Estimates, from a fitted model

Columns: ML-estimated band gap E_g [eV]; ML-estimated Debye temperature [K]; ML-estimated total thermal conductivity [W m⁻¹ K⁻¹]
Ag2Lu2As2S7 = 2.1 221 0.80
SnNaPS4 = 2.5 218 0.98
FeSn4P4 = 0.52 327 2.46
Ta2Tl3Cl9 (tantalum thallium chloride) = 1.8 126 1.92
TeS = 1.4 166 1.91
K2Ce(AsO4)2 = 2.7 323 2.43
Al0.55In0.45P = 2.3 391 18.2
Si0.9Sn0.1 = 0.9 500 21.8